# ML estimates (not calculations)

[ML-r²SCAN] orthorhombic zirconium gallium germanide ZrGaGe in Cmcm, (Ge_Zr + Zr_Ge) defect complex, charge: 0: site-exchange energy for two neighboring atoms = 3.09 eV
[an ML model of a dielectric-dependent hybrid+SOC] NaTaO3/YInO3 grown on YGa0.25Lu0.75O3(001) (remark: this method failed a lab check): electron barrier from NaTaO3 into YInO3 = 0.96 eV
[ML-r²SCAN] orthorhombic hafnium oxide Hf3O in Imma, (110) surface: workfunction = 3.74 eV
[ML-r²SCAN] orthorhombic C7H9NO3 in P212121: predicted energy band gap = 3.97 eV
[ML-r²SCAN+rVV10] Ga–Si–Sn–O glass (18.2 at.% Ga, 14.2 at.% Si, 4 at.% Sn and 63.6 at.% O) (remark: a learned potential made the glass): Young modulus = 84 GPa
[ML-r²SCAN, quasi-harmonic to first order] orthorhombic thorium molybdenum nitride ThMo3N5 in Amm2: average linear CTE at 300 K (r2SCAN) = 4.9 ×10⁻⁶ K⁻¹
[ML-r²SCAN+rVV10] triclinic Hf7 O16 Si1 in P-1: compression modulus = 194 GPa
[ML-r²SCAN+rVV10] monolayer MoS2 supported on PdTe2: Wad (unrelaxed) = 0.28 J m⁻²
[ML-r²SCAN] triclinic Ca1 Ge1 O5 Sn1 in P-1: elastic shear modulus = 54 GPa
[ML-r²SCAN] monoclinic ordered La2Sn0.5Si0.5 in P21/m: compression modulus = 44.0 GPa
[ML-r²SCAN] tetragonal hafnium scandium iron boride Hf7Sc3Fe4B7 in P42/m: E_form = -0.50 eV atom⁻¹
[ML-PBEsol] Li2Sc3VY6 in C2/m, (131) surface: workfunction = 3.27 eV